Ta2O5–Bi2O3–TiO2–WO3 glass (57.9 mol% Ta2O5, 17.5 mol% Bi2O3, 14 mol% TiO2, 10.5 mol% WO3)
functional: ML-r2SCAN+rVV10
remark: a learned potential made the glass
density: 7.5 g/cm³

Al5IrFe4 (#47)
functional: ML-r2SCAN meta-GGA
shear modulus: 88 GPa

GaY5Si6O21 (#5)
functional: ML-PBE0
static dielectric constant: 10

ZrOs2 on Ge(001)
functional: ML-r2SCAN meta-GGA
interface energy: 0.6 J/m²

BaSbO2Br (#63), vacancy on the Br sublattice (VBr)
functional: ML-HSE06 hybrid DFT
remark: further charges may be stable
transition level above valence band (0/-1): 3.5 eV

La7C2Bi3 (Cmmm), (010) surface
functional: ML-r2SCAN meta-GGA
adsorption energy of CH3 by r2SCAN: 0.2 eV

amorphous In64Se27Hf9
functional: ML-r2SCAN+rVV10
remark: a learned potential made the glass
density: 6.9 g/cm³

LaSi/GaN (000-1) interface
functional: ML-r2SCAN meta-GGA
interface energy: 0.4 J/m²

Ni9Se2S4 (P321)
functional: ML-HSE06 hybrid DFT
predicted band gap: 0.0 eV

C2H5ClCuO4 (#14)
functional: ML-r2SCAN+rVV10
mean electron effective mass: 19 electron masses

SiGe7As8N24 (#161)
functional: ML-r2SCAN meta-GGA
static dielectric constant: 11

a-SiO2/a-HfO2 (oxide layer: 50% Te + 50% Gd)
functional: ML-r2SCAN meta-GGA
remark: a learned potential made the glass; this method failed a lab check; the HfO2 is largely crystalline
threshold shift: -0.54 V

AsNi4GaS8 (#2)
functional: ML-r2SCAN meta-GGA
hole mass: 2.0 m_e

C49-TiSi2 on InAs(001)
functional: ML-r2SCAN meta-GGA
interface energy: 0.7 J/m²

Fm-3m Cu(100) on P21/m HfS3(001)
functional: ML-r2SCAN+rVV10
remark: this method failed a lab check
work of separation: 1.4 J/m²

Ga2Zn4Al3Hf3 (#47)
functional: ML-r2SCAN meta-GGA
shear modulus: 80 GPa